Na2PtCuAl4Si2 [No. 139] by ML-r²SCAN -> bulk modulus B0 61 GPa
Ta3Nb4Pd [No. 47] by ML-r²SCAN -> bulk modulus B0 195 GPa
TiNi6Ge [No. 225] by ML-r²SCAN -> bulk modulus B0 216 GPa
YMg4Ba2 [No. 65] by ML-r²SCAN -> bulk modulus B0 22 GPa
BaSrBiSbO6 [No. 3] by ML-r²SCAN -> bulk modulus B0 121 GPa
Mg3Te2Se [No. 36] by ML-r2SCAN+rVV10 -> bulk modulus B0 42 GPa
Cu2BaSiTe3S [P1] by ML-r2SCAN+rVV10 -> bulk modulus B0 39 GPa
Sc5AsTe5 [Amm2] by ML-r²SCAN -> bulk modulus B0 57 GPa
Cs2Li3Lu9O16 [P-3m1] by ML-r²SCAN -> bulk modulus B0 85 GPa
Bi2ZnSe4 [C2/m] by ML-r2SCAN+rVV10 -> bulk modulus B0 36 GPa
Sr2Rh2Si2B [No. 12] by ML-r²SCAN -> bulk modulus B0 65 GPa
beta-NiB4O7 by ML-r²SCAN -> bulk modulus B0 240 GPa
WB6C6N6 [No. 148] by ML-r2SCAN+rVV10 -> bulk modulus B0 154 GPa
TlCeCuS3 [No. 63] by ML-r2SCAN+rVV10 -> bulk modulus B0 40 GPa
Cu12In3AsS16 [No. 38] by ML-r2SCAN+rVV10 -> bulk modulus B0 84 GPa
Mg10GaSb4Se4S [No. 2] by ML-r2SCAN+rVV10 -> bulk modulus B0 49 GPa
Co3Pt7 [P4/mmm] by ML-r²SCAN -> bulk modulus B0 245 GPa
MnFeZnGe [No. 216] by ML-r²SCAN -> bulk modulus B0 113 GPa
Zr2Ir3Zn9 [No. 63] by ML-r²SCAN -> bulk modulus B0 151 GPa
RbKAs2O6 [No. 79] by ML-r²SCAN -> bulk modulus B0 28 GPa
SrMg8Rh4 [No. 38] by ML-r²SCAN -> bulk modulus B0 70 GPa
CaAu4P12 [No. 204] by ML-r²SCAN -> bulk modulus B0 98 GPa
Ca2MgF6 [No. 14] by ML-r²SCAN -> bulk modulus B0 58 GPa
Ca4As2O [No. 122] by ML-r2SCAN+rVV10 -> bulk modulus B0 56 GPa